Calculated results with some random noise added

formula, symmetry, system, theory, remark, result
rutile (TiO2), -, substitutional Al on the Ti sublattice, approximate HSE06, sensitive to the host's soft mode, transition level below conduction band (0/-1) 3.72 eV
Si, -, "vacancy-mediated Ga_Si (V_Si partner), q = -1, diamond-cubic, unpaired electrons: 2", approximate r2SCAN, -, kinetic barrier to long-range diffusion (in all three dimensions) 1.06 eV
monoclinic HfO2, P21/c, Cu_i defect paired with a single Ca atom replacing Hf at nearest-neighbour distance, approximate HSE06, -, position of the -1/-3 level above the VBM 4.92 eV
GaN, P63mc, "interstitial Si diffusion, wurtzite, charge +2", approximate r2SCAN, "In r2SCAN a form with the displaced host atom further from the guest, or the host further rearranged, lies up to 0.3 eV below the lowest compact form", long-range migration barrier (within the (0 0 1) plane) 0.59 eV
Si2N2O, Cmc21, carbon on the nitrogen site paired with a vacancy on the nitrogen site, approximate HSE06, C_N–v_N(+1) can rearrange into a lower defect; C_N–v_N can rearrange into a lower defect, +2/+1 transition level relative to the CBM (downward) 6.18 eV
ZnTe, F-43m, "interstitially diffusing Ge with charge +2, zinc-blende", approximate HSE06, -, kinetic barrier to long-range diffusion (in all three dimensions) 1.37 eV
zinc-blende AlAs, F-43m, complex of C substituting for As and a H interstitial, approximate HSE06, -, binding energy in the neutral charge state 2.7 eV
wurtzite AlN, -, Ge on the Al site paired with a Hf_Al substitution, approximate HSE06, -, transition level above valence band (-1/-2) 5.18 eV